Predictions of a model fitted to DFT for real and hypothetical materials.

hexagonal AsPd$_2$Te in P$\bar{6}$m2, no. 187, (11$\bar{2}$4) surface by an ML model of the study of adsorption in HSE06+D4 (starting from r2SCAN's structures) → energy of adsorption of CO from the D4-corrected HSE06 hybrid functional -0.73 eV
orthorhombic TaTe$_5$ in Cmcm, no. 63, (010) surface by ML-RPBE → RPBE adsorption energy of OH 1.16 eV
orthorhombic Fe$_4$InSi in Cmmm, no. 65, (110) surface by ML-r²SCAN → r²SCAN adsorption energy of F -1.01 eV
orthorhombic Fe$_4$Sn$_6$Sr in Fmm2, no. 42, (120) surface by an ML model of the study of adsorption in HSE06+D4 (starting from r2SCAN's structures) → energy of adsorption of OH from the D4-corrected HSE06 hybrid functional -0.94 eV
orthorhombic CaSb$_2$ (calcium diantimonide) in Imma, no. 74, (110) surface by ML-r²SCAN → r²SCAN adsorption energy of O -0.45 eV
Mg in Fm-3m, (100) surface by an ML model of the study of adsorption in HSE06+D4 (starting from r2SCAN's structures) → adsorption energy ΔE_N calculated with HSE06+D4 -0.80 eV
cubic AsNNi in P2$_1$3, no. 198, (100) surface by an ML model of the study of adsorption in HSE06+D4 (starting from r2SCAN's structures) → adsorption energy ΔE_Cl calculated with HSE06+D4 -0.51 eV
cubic Sb$_3$Sn$_4$ in Im$\bar{3}$m, no. 229, (110) surface by ML-r²SCAN → r²SCAN adsorption energy of N 1.15 eV
orthorhombic BaGeO$_4$Zn in Pnma, no. 62, (100) surface by an ML model of the study of adsorption in HSE06 (starting from r2SCAN's structures) → adsorption energy E$_{ads}$ of OH calculated with the HSE06 hybrid functional 1.94 eV
monoclinic ScNbO$_4$ (scandium niobate) in P2/c, no. 13, (010) surface by an ML model of the study of adsorption in HSE06+D4 (starting from r2SCAN's structures) → adsorption energy ΔE_S calculated with HSE06+D4 1.15 eV
CuNiPtRh in Cmmm, (201) surface by ML-BEEF-vdW, on RPBE's structures → E$_{ads}$ of CO (BEEF-vdW) -1.71 eV
triclinic Fe$_{10}$Ni$_7$Pd$_7$ in P$\bar{1}$, no. 2, (1$\bar{1}$1) surface by ML-RPBE → RPBE adsorption energy of H -0.40 eV
tetragonal MgPd$_2$Pt$_9$ in P4/mmm, no. 123, (113) surface by ML-r²SCAN → r2SCAN E$_{ad}$(OH) 0.10 eV
cubic Ag$_6$CaO$_8$ in Fm$\bar{3}$m, no. 225, (111) surface by ML-BEEF-vdW, on RPBE's structures → E$_{ads}$ of OOH (BEEF-vdW) 3.98 eV
rhombohedral AsMg$_2$N in R$\bar{3}$m, no. 166, (0001) surface by ML-RPBE → RPBE adsorption energy of H -0.28 eV
monoclinic AuCu$_2$Sr$_8$ in C2/m, no. 12, (40$\bar{1}$) surface by an ML model of the study of adsorption in HSE06 (starting from r2SCAN's structures) → hybrid-DFT (HSE06) adsorption energy for *C 2.95 eV